| crystal | space group | system | functional | remark | result |
|---|---|---|---|---|---|
| cubic IrAsSe | #198 | - | ML-r²SCAN+rVV10 | - | modulus of rigidity 116 GPa |
| single-layer SnSe/graphite | - | - | ML-r²SCAN+rVV10 | - | work of adhesion W_adh for rigid separation 0.35 J m⁻² |
| a-Si₀.₅Y₀.₃₇Ta₀.₁₃O₁.₃N₀.₃₉ | - | - | ML-DFT-r2SCAN | a learned potential made the glass | per-atom formation energy -2.79 eV per atom |
| trigonal TiCa₂CuIn₂ | #164 | (11-20) surface plane | ML-RPBE | - | E_ads(N) from RPBE -1.59 eV |
| Pt₃Sn(111) in contact with TiO₂(001) (brookite structure) | - | - | ML-r²SCAN+rVV10 with HSE06 band edges | - | Schottky barrier Φ_n 0.87 eV |
| Ga-jadeite (NaGaSi₂O₆) | - | - | ML-DFT-HSE06 | - | electronic part of the relative permittivity (ε_el) 2.82 |
| Al₀.₃₁₂₅Ga₀.₆₈₇₅Sb/GaAs interface, strained to ZnTe (001) | - | - | ML-HSE06 + spin-orbit coupling | this method failed a lab check | CBM of GaAs relative to Al₀.₃₁₂₅Ga₀.₆₈₇₅Sb -0.93 eV |
| Fm-3m Pt(111) on I4/m Nb5Se4(110) | - | - | ML-r²SCAN+rVV10 | this method failed a lab check | separation work 2.33 J m⁻² |
| MnCo4Sn6 | P1 | (010) surface | ML-RPBE | - | ΔE_OH* (RPBE) -0.24 eV |
| orthorhombic Li₂Al₂SiO₆ | #21 | (021) surface plane, from the bulk band edges | ML-DFT-r2SCAN | - | IP 7.50 eV |
| Be3PoS2 | Cmmm | - | ML-r²SCAN+rVV10, quasi-harmonic to first order | - | average linear CTE at room temperature (r2SCAN) 8.4 ppm/K |
| Ru3W on amorphous HfO2 | - | - | ML-DFT-r2SCAN | a learned potential made the glass; this method failed a lab check | effective workfunction Φ_eff 4.26 eV |
| amorphous B56N20Mo24 at 2.725 g/cm³ | - | - | ML-r²SCAN+rVV10 | a learned potential made the glass | energy of formation ΔE_f -0.21 eV per atom |
| rhombohedral Sc₄Mg₉N₃ | #166 | - | ML-DFT-r2SCAN | - | bulk resistivity at room temperature 13.6 μΩ cm |
| orthorhombic MgTi₂O₅ (magnesium dititanate) | #63 | niobium atom occupying a titanium lattice site | ML-r²SCAN with HSE06 band edges | further charges may be stable | (+1/0) thermodynamic transition level above the valence band edge 4.03 eV |
| InAs0.875Sb0.125/In0.125Al0.75Ga0.125As0.1875Sb0.8125 on GaSb(001) | - | - | ML-HSE06 + spin-orbit coupling | this method failed a lab check | VBM of InAs₀.₈₇₅Sb₀.₁₂₅ relative to In₀.₁₂₅Al₀.₇₅Ga₀.₁₂₅As₀.₁₈₇₅Sb₀.₈₁₂₅ -0.08 eV |